Surrogate-model predictions

Q: What does surrogate HSE06 give for a Cl–Al defect pair (Cl_i–Al_Ga) in beta-gallium(III) oxide?
A: The binding energy (positive if they attract) (Al_Ga(0) + Cl_i(-1) → Al_Ga–Cl_i(-1)) is 0.24 eV.

Task: estimate the estimated HSE06 result for a Na–Sb defect pair (Na_i–Sb_Al) in α-aluminum oxide.
Answer: binding energy (positive if they attract) (between neutral defects) 1.88 eV

Q: What does ML-estimated HSE06 give for a Pt–B defect pair (PtSi–BC) in 4H-silicon carbide?
A: The binding energy (positive if they attract) (B_C(0) + Pt_Si(+1) → B_C–Pt_Si(+1)) is 1.97 eV.

Q: What does surrogate HSE06 give for In on Si's site next to Mo on Si's site in diamond cubic Si (Fd-3m)?
A: The binding energy (positive if they attract) (Fermi level at the valence band's top) is 1.25 eV.